Estimated by a model fitted to DFT

Pm-3m TmAu(100) on Pnma TiB(101) | estimated r²SCAN+rVV10 | work of separation 3.6 J/m²
P42/mnm TiO2(100) on P-3m1 BaMg2As2(10-11) | estimated r²SCAN+rVV10 | work of separation 0.7 J/m²
Cr3C2(001)/ZrSe3(001) | estimated r²SCAN+rVV10 (remark: this method failed a lab check: work of separation) | work of separation 2.1 J/m²
SrMg(111)/TiC(100) | estimated r²SCAN+rVV10 | work of separation 1.6 J/m²
HfH2(112)/B(01-12) | estimated r²SCAN+rVV10 (remark: this method failed a lab check: work of separation) | work of separation 3.2 J/m²
CaCN2(11-20)/MgCN2(01-12) | estimated r²SCAN+rVV10 | work of separation 0.6 J/m²
YZn(110)/PtGe(101) | estimated r²SCAN+rVV10 | work of separation 3 J/m²
RbHoS2(0001)/BaSnO3(100) | estimated r²SCAN+rVV10 | work of separation 0.5 J/m²
Cr5B3(001)/Ca3Ti2O7(100) | estimated r²SCAN+rVV10 (remark: this method failed a lab check: work of separation) | work of separation 1.9 J/m²
Ca3PN(110)/ZrOS(110) | estimated r²SCAN+rVV10 | work of separation 1.3 J/m²
NdCd(100)/NaF(100) | estimated r²SCAN+rVV10 (remark: this method failed a lab check: work of separation) | work of separation 0.4 J/m²
SrMg2N2(10-11)/ScPO4(110) | estimated r²SCAN+rVV10 | work of separation 0.6 J/m²